Estimates from a network trained on simulations for materials that may not exist (not first-principles results).

Ag6Ca3MgS16Si3Y2 (space group P21, no. 4) by ML-r²SCAN+rVV10 -> electron effective mass 0.49 m_e
Li8CoN6 (space group P63cm) by ML-HSE06, on the structure from r²SCAN+U -> electronic permittivity 4.96
BaGa3LaMoPd (space group P-1, no. 2) by ML-r2SCAN -> plasma frequency 2.12 eV
Ni2SiTe4 (space group P-42m, no. 111) by ML-r²SCAN+rVV10 -> formation energy -0.11 eV/atom
Ta3TiMn7W (space group Pm) by ML-r²SCAN, quasi-harmonic to first order -> mean linear thermal expansion at 300 K by r2SCAN 8.7 10⁻⁶/K
CeCsNaTe3 (space group C2/c, no. 15) by ML-r²SCAN+rVV10 -> formation energy -1.35 eV/atom
K0.5Ag0.5TaO3/BiAl0.25Sc0.75O3 on KNbO3(001) by an ML model of a dielectric-dependent hybrid+SOC (remark: this method failed a lab check) -> hole barrier from the first layer into the second -0.66 eV
Na2ZnCl2F2 (space group C2/m), (40-1) surface, from the bulk band edges by ML-r2SCAN -> ionization potential 7.24 eV
C31Cu4Ge2Ti30Y3 (space group Amm2, no. 38) by ML-r2SCAN -> formation energy -0.77 eV/atom
BeTe (001) covered by Ti5Si3 by ML-r2SCAN -> interface energy 1.02 J/m²
Cd in Ti at 400 K by ML-r2SCAN -> free energy of segregation to grain boundaries -0.26 eV
melt-quenched amorphous SiO₂–B₂O₃–GeO₂–In₂O₃ (85.4 mol% SiO₂, 4.9 mol% B₂O₃, 6.5 mol% GeO₂, 3.2 mol% In₂O₃) by ML-r²SCAN+rVV10 (remark: a learned potential made the glass) -> density 2.50 g/cm³
Fe3Pd4Cu (space group I4/mmm), (101) surface by an ML model of the study of adsorption in HSE06 (starting from r²SCAN's structures) -> adsorption energy of S by HSE06 -1.85 eV
glassy Si0.51Al0.4B0.09OxNy (N/(N+O) = 0.34) by ML-r²SCAN with HSE06's shift (remark: a learned potential made the glass; this method failed a lab check) -> estimated Tauc gap 5.39 eV
Sr-terminated SrHfO3 (101)/Cu (001) interface by ML-r²SCAN+rVV10 (remark: this method failed a lab check) -> work of separation 1.09 J/m²
cubic Xe (110)/orthorhombic SiS2 (100) heterostructure by ML-r²SCAN+rVV10 with HSE06 band edges -> valence offset (film less substrate) -1.16 eV